A fitted model's guesses for possibly hypothetical materials (not first-principles results)

Task: estimate the ML-r2SCAN+U+rVV10 result for NiKCs2Cl6 (I4/mmm).
Answer: ΔHf -1.6 eV atom⁻¹